Estimates, from a fitted model

For each compound: ML-estimated formation enthalpy per atom [eV/atom]; ML-estimated Debye temperature Θ_D [kelvins]; ML-estimated mean atomic volume [Å³/atom]; ML-estimated melting point T_m [K]
CsP3 is -0.38 157 32.2 838
BaCu6Au2Se4S2 is -0.45 192 19.48 1151
Ce3Pr4O12 is -3.72 402 15.08 2359
Cs3ScO3 is -2.29 183 24.5 1125
Cs2BS3 is -1.15 141 32.2 890
Zn2Co4S3O15 is -1.58 445 11.53 1231
HfFe [Pm-3m] is -0.29 371 15.66 2139
CaTe2O6 is -1.76 351 13.54 1356